Crystal	Theory	Remark	Valence band offset (first layer relative to the second layer) [eV]
GaAs/InAlAs (68.75% In) heterostructure, pseudomorphic on InP(001)	ML-HSE06 + spin-orbit coupling	this method failed a lab check	0.28
CdMgSe (75% Cd)/In0.4375Al0.5625As0.9375Sb0.0625 heterostructure, pseudomorphic on InP(001)	ML-HSE06 + spin-orbit coupling	this method failed a lab check	-0.83